KTcO4 (potassium pertechnetate) (space group I41/a, tetragonal), F at the O position by ML-HSE06 (remark: further charges may be stable) → (+/0) defect level above the top of the valence band 2.82 eV
TaBaF7 (space group Pa-3, cubic), Te at the F position by ML-r²SCAN with HSE06 band edges (remark: further charges may be stable) → (+/0) defect level above the top of the valence band 4.19 eV
Ga4Y2Sr6O15 (space group C2, monoclinic), Th at the Sr position by ML-DD-RSH-CAM (remark: further charges may be stable) → (+/0) defect level above the top of the valence band 6.09 eV
Bi2AgRb5 (space group P63/mmc, hexagonal), Pb at the Bi position by ML-r²SCAN with HSE06 band edges (remark: further charges may be stable) → (+/0) defect level above the top of the valence band 0.22 eV
Sr6YFeB6O18 (space group R-3, rhombohedral), missing O atom by ML-DD-RSH-CAM (remark: further charges may be stable) → (+/0) defect level above the top of the valence band 4.98 eV
CsDyS2 (space group R-3m), interstitial Cs by ML-r²SCAN+rVV10 with HSE06 band edges (remark: further charges may be stable; 4f levels left out) → (+/0) defect level above the top of the valence band 2.94 eV
ordered In0.5Al0.5N (space group I-42d, tetragonal), Ce at the Al position by ML-DD-RSH-CAM (remark: further charges may be stable) → (+/0) defect level above the top of the valence band 2.28 eV
SiP2 (silicon diphosphide) (space group Pbam, orthorhombic), S at the P position by ML-r²SCAN+rVV10 with HSE06 band edges (remark: further charges may be stable) → (+/0) defect level above the top of the valence band 1.63 eV
Al2Mo3O12 (aluminum molybdate) (space group Pbcn, orthorhombic), interstitial H by ML-HSE06 (remark: further charges may be stable) → (+/0) defect level above the top of the valence band 3.76 eV
tetragonal barium magnesium disilicate, Si self-interstitial by ML-HSE06 (remark: further charges may be stable) → (+/0) defect level above the top of the valence band 4.63 eV
SrAs (space group P-62m), As vacancy by ML-HSE06 (remark: further charges may be stable) → (+/0) defect level above the top of the valence band 0.52 eV
CdF2 (cadmium fluoride) (space group P42/mnm, tetragonal), missing F atom by ML-DD-RSH-CAM (remark: further charges may be stable) → (+/0) defect level above the top of the valence band 7.06 eV
Zn8B12O25 (space group Cm, monoclinic), interstitial Mg by ML-HSE06 (remark: further charges may be stable) → (+/0) defect level above the top of the valence band 4.02 eV
Al11O15N (space group P1, triclinic), O self-interstitial by ML-HSE06 (remark: further charges may be stable) → (+/0) defect level above the top of the valence band 0.62 eV
CdBaAsF (space group P4/nmm, tetragonal), La at the Ba position by ML-HSE06 (remark: further charges may be stable) → (+/0) defect level above the top of the valence band 1.48 eV
YNbO4 (yttrium niobate) (space group C2/c, monoclinic), Zr at the Nb position by ML-HSE06 (remark: further charges may be stable) → (+/0) defect level above the top of the valence band 0.58 eV
V3AlO9 (space group C2/c, monoclinic), Mo at the vanadium position by ML-DD-RSH-CAM (remark: further charges may be stable) → (+/0) defect level above the top of the valence band 3.83 eV
Mg2PN3 (space group Cmc21, orthorhombic), vanadium at the Mg position by ML-r²SCAN with HSE06 band edges (remark: further charges may be stable) → (+/0) defect level above the top of the valence band 2.56 eV
Ca2Ga2O5 (space group P-1), interstitial O by ML-DD-RSH-CAM (remark: further charges may be stable) → (+/0) defect level above the top of the valence band 2.03 eV
GaInCu2S4 (space group I-4, tetragonal), Ti at the In position by ML-DD-RSH-CAM (remark: further charges may be stable) → (+/0) defect level above the top of the valence band 0.82 eV
BiIn2Se4 (space group P4/nnc), interstitial H by ML-HSE06 (remark: further charges may be stable) → (+/0) defect level above the top of the valence band 1.41 eV
cubic magnesium nitride, S at the N position by ML-DD-RSH-CAM (remark: further charges may be stable) → (+/0) defect level above the top of the valence band 3.27 eV
BeS (beryllium sulfide) (space group F-43m, cubic), vanadium at the Be position by ML-HSE06 (remark: further charges may be stable) → (+/0) defect level above the top of the valence band 2.09 eV
CaMgSi (space group Pnma), Si vacancy by ML-DD-RSH-CAM (remark: further charges may be stable) → (+/0) defect level above the top of the valence band 0.22 eV